Machine-learning estimates, not calculations

Fm-3m Ca(111) on Pnma SrGd2O4(001); ML-predicted r²SCAN+rVV10 (remark: this method failed a lab check: work of separation); work of separation: 1.33 J/m²
Pd3Sn(100) (Pm-3m)/platinum tetrafluoride (010) (Fdd2); ML-predicted r²SCAN+rVV10 (remark: this method failed a lab check: work of separation); work of separation: 1.6 J/m²
VNi3(112) (I4/mmm)/tantalum disulfide (0001) (P63/mmc); ML-predicted r²SCAN+rVV10; work of separation: 2.25 J/m²
cobalt(0001)/beryllium oxide (10−10) (wurtzite type); ML-predicted r²SCAN+rVV10 (remark: this method failed a lab check: a work of adhesion's change between two substrates); work of separation: 0.87 J/m²
Fm-3m HfN(100) on P6/mmm TaB2(10-12); ML-predicted r²SCAN+rVV10; work of separation: 4.15 J/m²
PdCu3(100) (Pm-3m)/YRh2(100) (Fd-3m); ML-predicted r²SCAN+rVV10; work of separation: 3.57 J/m²
ThNi2(10-11) (P6/mmm)/erbium(10-11) (P63/mmc); ML-predicted r²SCAN+rVV10; work of separation: 2.81 J/m²
Pa-3 CoS2(100) on I4/mmm TiAl3(001); ML-predicted r²SCAN+rVV10; work of separation: 2.73 J/m²
vanadium(111) (Im-3m)/hafnium oxide (111) (Fm-3m); ML-predicted r²SCAN+rVV10 (remark: this method failed a lab check: work of separation); work of separation: 2.07 J/m²
SrPd5(0001) (P6/mmm)/copper gallium sulfide (103) (I-42d); ML-predicted r²SCAN+rVV10 (remark: this method failed a lab check: work of separation); work of separation: 2.04 J/m²
P63/mmc Pt2B(0001) on P-3m1 HfSe2(0001); ML-predicted r²SCAN+rVV10 (remark: this method failed a lab check: work of separation); work of separation: 0.77 J/m²
Co2FeAl(111) (Fm-3m)/TbZn(110) (Pm-3m); ML-predicted r²SCAN+rVV10; work of separation: 3.72 J/m²
germanium(111) (Fd-3m)/Gd3BiO3(20-1) (C2/m); ML-predicted r²SCAN+rVV10; work of separation: 2 J/m²
I-42d CuInS2(110) on P21/c SrNb2O6(010); ML-predicted r²SCAN+rVV10; work of separation: 0.55 J/m²
PtCoO2(0001) (R-3m)/iron disilicide (201) (Cmce); ML-predicted r²SCAN+rVV10 (remark: this method failed a lab check: work of separation); work of separation: 5.49 J/m²
Al(001) on Mo5Si3(101) (W5Si3 structure); ML-predicted r²SCAN+rVV10 (remark: this method has passed no lab check, and failed one on pairs that react); work of separation: 3.34 J/m²
actinium(111) (Fm-3m)/gold(111) (Fm-3m); ML-predicted r²SCAN+rVV10; work of separation: 2.75 J/m²
cobalt distannide (101) (I4/mcm)/molybdenum phosphide (0001) (P-6m2); ML-predicted r²SCAN+rVV10; work of separation: 3.54 J/m²
BaCu2O2(001) (I41/amd)/silicon diselenide (110) (Ibam); ML-predicted r²SCAN+rVV10; work of separation: 0.66 J/m²
boron arsenate (100) (I-4)/boron nitride (0001) (P63/mmc); ML-predicted r²SCAN+rVV10; work of separation: 0.26 J/m²
Mo3Al2C(100) (P4132)/Sr4P2O(001) (I4/mmm); ML-predicted r²SCAN+rVV10 (remark: this method failed a lab check: work of separation); work of separation: 2 J/m²
YPt3(110) (Pm-3m)/boron nitride (110) (F-43m); ML-predicted r²SCAN+rVV10 (remark: this method failed a lab check: work of separation); work of separation: 1.88 J/m²
V8N(100) (P42/mnm)/molybdenum phosphide (0001) (P-6m2); ML-predicted r²SCAN+rVV10; work of separation: 5.83 J/m²
Fm-3m LaH2(111) on Pnma GdGaO3(110); ML-predicted r²SCAN+rVV10 (remark: this method failed a lab check: work of separation); work of separation: 1.44 J/m²